formula & functional & remark & valence band step from the second layer to the first layer [eV] \\
\hline
LaIn$_{0.5}$Al$_{0.5}$O$_{3}$/LaSc$_{0.75}$Ga$_{0.25}$O$_{3}$ heterojunction, coherently strained to (001)-oriented K$_{0.5}$Ag$_{0.5}$NbO$_{3}$ & an ML model of a dielectric-dependent hybrid with spin–orbit coupling & this method failed a lab check & -0.10 \\
Sr$_{0.5}$Ba$_{0.5}$HfO$_{3}$/BaTi$_{0.25}$Zr$_{0.75}$O$_{3}$ heterojunction, coherently strained to (001)-oriented Ca$_{0.5}$Pb$_{0.5}$Zr$_{0.5}$Hf$_{0.5}$O$_{3}$ & an ML model of a dielectric-dependent hybrid with spin–orbit coupling & this method failed a lab check & -0.26 \\
KNb$_{0.75}$Ta$_{0.25}$O$_{3}$/SrHf$_{0.25}$Zr$_{0.75}$O$_{3}$ heterojunction, coherently strained to (001)-oriented BaSnO$_{3}$ & an ML model of a dielectric-dependent hybrid with spin–orbit coupling & this method failed a lab check & 0.68 \\
Y0.5Bi0.5GaO3/SrGeO3 on SrTiO3(001) & an ML model of a dielectric-dependent hybrid with spin–orbit coupling & this method failed a lab check & 0.86 \\
β-Ga$_{1.25}$Al$_{0.75}$O$_{3}$/β-Ga$_{0.75}$Al$_{1.25}$O$_{3}$ heterojunction, coherently strained to ($\bar{2}$01)-oriented β-Al$_{0.75}$In$_{0.25}$GaO$_{3}$ & an ML model of a dielectric-dependent hybrid with spin–orbit coupling & this method failed a lab check & 0.17 \\
NaTaO$_{3}$/LaSc$_{0.75}$Al$_{0.25}$O$_{3}$ heterojunction, coherently strained to (001)-oriented SrTiO$_{3}$ & an ML model of a dielectric-dependent hybrid with spin–orbit coupling & this method failed a lab check & -0.33 \\
Sr$_{0.5}$Pb$_{0.5}$Hf$_{0.5}$Ti$_{0.5}$O$_{3}$/KTaO$_{3}$ heterojunction, coherently strained to (001)-oriented SrTiO$_{3}$ & an ML model of a dielectric-dependent hybrid with spin–orbit coupling & this method failed a lab check & 1.26 \\
β-Al$_{0.5}$In$_{0.25}$Ga$_{1.25}$O$_{3}$/β-AlGaO$_{3}$ heterojunction, coherently strained to (001)-oriented β-Al$_{1.5}$Ga$_{0.5}$O$_{3}$ & an ML model of a dielectric-dependent hybrid with spin–orbit coupling & this method failed a lab check & 0.26 \\
LaLu$_{0.5}$Al$_{0.5}$O$_{3}$/BiGaO$_{3}$ heterojunction, coherently strained to (001)-oriented Ca$_{0.5}$Pb$_{0.5}$HfO$_{3}$ & an ML model of a dielectric-dependent hybrid with spin–orbit coupling & this method failed a lab check & -0.71 \\
PbTiO$_{3}$/AgNbO$_{3}$ heterojunction, coherently strained to (001)-oriented KTaO$_{3}$ & an ML model of a dielectric-dependent hybrid with spin–orbit coupling & this method failed a lab check & 0.29 \\
PbSn0.5Ti0.5O3/Na0.5Ag0.5TaO3 on SrTiO3(001) & an ML model of a dielectric-dependent hybrid with spin–orbit coupling & this method failed a lab check & 0.39 \\
Ba$_{0.5}$Pb$_{0.5}$Sn$_{0.5}$Ti$_{0.5}$O$_{3}$/KNbO$_{3}$ heterojunction, coherently strained to (001)-oriented BaZr$_{0.75}$Ti$_{0.25}$O$_{3}$ & an ML model of a dielectric-dependent hybrid with spin–orbit coupling & this method failed a lab check & 0.01 \\
KNbO$_{3}$/SrGe$_{0.25}$Ti$_{0.75}$O$_{3}$ heterojunction, coherently strained to (001)-oriented PrScO$_{3}$ & an ML model of a dielectric-dependent hybrid with spin–orbit coupling & this method failed a lab check & -0.08 \\
Na$_{0.5}$K$_{0.5}$TaO$_{3}$/KNb$_{0.25}$Ta$_{0.75}$O$_{3}$ heterojunction, coherently strained to (001)-oriented SrZr$_{0.75}$Hf$_{0.25}$O$_{3}$ & an ML model of a dielectric-dependent hybrid with spin–orbit coupling & this method failed a lab check & -0.04 \\
KTaO3/Y0.5Bi0.5Al0.25Lu0.75O3 on Ca0.5Pb0.5SnO3(001) & an ML model of a dielectric-dependent hybrid with spin–orbit coupling & this method failed a lab check & -1.11 \\
LaLu$_{0.25}$Ga$_{0.75}$O$_{3}$/BiYO$_{3}$ heterojunction, coherently strained to (001)-oriented SrTiO$_{3}$ & an ML model of a dielectric-dependent hybrid with spin–orbit coupling & this method failed a lab check & -1.08 \\